Estimates, from a fitted model

Columns: ML-estimated band gap [electron volts]; ML-estimated static dielectric constant
Sb1.9In0.1Se3: 1.07 90
Co2TeMoO7: 2.85 11
CdCu2GeSe3.9S0.1: 1.27 12
In4SnPdSe10: 1.25 14
MgH2O1.7S0.3: 5.43 6.8
MnNa2SiSe4: 2.65 9
hexagonal W0.2Mo0.8Se2 (P6_3/mmc): 1.52 13
Al0.95Ga0.05As0.68Sb0.32: 1.74 11
Ag2Cd3S4: 1.77 11
KNaZnSn2Se6: 2.12 10
Bi1.6Sb0.4Te2S: 0.26 100
Sn2Na2S5: 2.19 12
Tb4Fe3S9: 0.92 20
CsNa2As: 0.70 17
In0.68Ga0.32P: 1.73 12
CsAl0.39S1.61O6: 7.44 5.6